Machine-learning estimates, not calculations

ML-predicted HSE06 run on alpha-quartz GeO2 (space group P3_121), H interstitial paired with a Na-on-Ge substitution finished: complex binding energy for (Na_Ge-H_i) (q = +2) formed from Na_Ge (q = +1) + H_i (q = +1) (positive = bound) = 0.89 eV
surrogate HSE06 run on cubic diamond (C), F interstitial paired with substitutional N finished: complex binding energy for (N_C-F_i) (q = 0) formed from N_C (q = +1) + F_i (q = -1) (positive = bound) = 2.24 eV
ML-predicted r2SCAN run on Y3Al5O12 (space group Ia-3d), Ge migration by the interstitial mechanism, garnet, charge +2 finished: migration barrier = 0.88 eV
ML-predicted r2SCAN run on ZrSiO4 (space group I41/amd), Pd migration by the interstitial mechanism, zircon-type, charge +3 finished: migration barrier = 0.96 eV
surrogate HSE06 run on 2H-MoS2 (space group P63/mmc), Lu on Mo's site next to interstitial vanadium (V, which isn't a vacancy) (remark: shallow levels aren't counted) finished: trap level Et − Ev (0/+1) = 1.17 eV
ML-estimated HSE06 run on baddeleyite (ZrO2), O interstitial paired with a F-on-O substitution finished: complex binding energy for (F_O-O_i) (q = +1) formed from F_O (q = +1) + O_i (q = 0) (positive = bound) = 0.06 eV
surrogate HSE06 run on diamond cubic Si (space group Fd-3m), Na interstitial paired with substitutional Se finished: complex binding energy for (Se_Si-Na_i) (q = +2) formed from Se_Si (q = +1) + Na_i (q = +1) (positive = bound) = -0.21 eV
ML-predicted HSE06 run on wurtzite ZnO, K interstitial paired with a Sn-on-Zn substitution (remark: shallow levels aren't counted) finished: trap level Et − Ev (+1/+2) = 2.01 eV